# Surrogate-model predictions for materials that may not exist

ML-DFT-r2SCAN gives Ca₃Sr₃Au₄ (Amm2, No. 38) an imaginary part of the dielectric constant due to interband transitions at 1.5 eV of 17.
ML-DFT-r2SCAN predicts that MgAlCuBPd (Amm2, No. 38) has an imaginary part of the dielectric constant due to interband transitions at 1.5 eV of 21.
ML-DFT-r2SCAN predicts that PrN2 (I4/mmm) has an imaginary part of the dielectric constant due to interband transitions at 1.5 eV of 1.7.
ML-DFT-r2SCAN predicts that VNi4Fe (Cmmm) has an imaginary part of the dielectric constant due to interband transitions at 1.5 eV of 48.
ML-DFT-r2SCAN predicts that RhSr2Au8 (R-3m) has an imaginary part of the dielectric constant due to interband transitions at 1.5 eV of 26.
ML-DFT-r2SCAN gives ZrPdAl (Amm2, No. 38) an imaginary part of the dielectric constant due to interband transitions at 1.5 eV of 31.
ML-DFT-r2SCAN gives Fe₄Co₁₂Cu₃AuN₄ (C2/c, No. 15) an imaginary part of the dielectric constant due to interband transitions at 1.5 eV of 29.
ML-DFT-r2SCAN predicts that Bi₂GeSi (Immm, No. 71) has an imaginary part of the dielectric constant due to interband transitions at 1.5 eV of 41.
ML-DFT-r2SCAN predicts that Pd4Al3Si (I41/acd) has an imaginary part of the dielectric constant due to interband transitions at 1.5 eV of 16.
ML-DFT-r2SCAN predicts that Mg₃PtSn (C2/m, No. 12) has an imaginary part of the dielectric constant due to interband transitions at 1.5 eV of 21.
ML-DFT-r2SCAN gives Hf5CuSb (P4/mmm) an imaginary part of the dielectric constant due to interband transitions at 1.5 eV of 27.
ML-DFT-r2SCAN gives La₆Mg₆Fe₂Ni (I4/mmm, No. 139) an imaginary part of the dielectric constant due to interband transitions at 1.5 eV of 25.
ML-DFT-r2SCAN gives TiNb12Si3S24 (Pna21) an imaginary part of the dielectric constant due to interband transitions at 1.5 eV of 6.
ML-DFT-r2SCAN gives CuSr₂Ge (Cmcm, No. 63) an imaginary part of the dielectric constant due to interband transitions at 1.5 eV of 14.
ML-DFT-r2SCAN gives Ba₄LaCu₂ (C2/m, No. 12) an imaginary part of the dielectric constant due to interband transitions at 1.5 eV of 17.
ML-DFT-r2SCAN gives Sm₉Hf₆Nb₃Mo₅N₂₂ (C2/m, No. 12) an imaginary part of the dielectric constant due to interband transitions at 1.5 eV of 18.
ML-DFT-r2SCAN predicts that Sc₅Ir₄Zn (P4/mmm, No. 123) has an imaginary part of the dielectric constant due to interband transitions at 1.5 eV of 29.
ML-DFT-r2SCAN gives Ba₄Bi₃SnO₁₂ (Im-3m, No. 229) an imaginary part of the dielectric constant due to interband transitions at 1.5 eV of 0.48.
ML-DFT-r2SCAN gives La₅RuCu₄ (P4/mmm, No. 123) an imaginary part of the dielectric constant due to interband transitions at 1.5 eV of 18.
ML-DFT-r2SCAN gives Hf₂Ga₃PtAl₂ (P-4m2, No. 115) an imaginary part of the dielectric constant due to interband transitions at 1.5 eV of 26.
ML-DFT-r2SCAN predicts that Cs7Ag4 (C2/m) has an imaginary part of the dielectric constant due to interband transitions at 1.5 eV of 3.7.
ML-DFT-r2SCAN predicts that Ca₂Ag₄ZnGa₃ (P-4m2, No. 115) has an imaginary part of the dielectric constant due to interband transitions at 1.5 eV of 17.
ML-DFT-r2SCAN predicts that La₃Mg₇V₂ (R-3m, No. 166) has an imaginary part of the dielectric constant due to interband transitions at 1.5 eV of 28.
ML-DFT-r2SCAN gives MgZr2Au6 (C2/m) an imaginary part of the dielectric constant due to interband transitions at 1.5 eV of 20.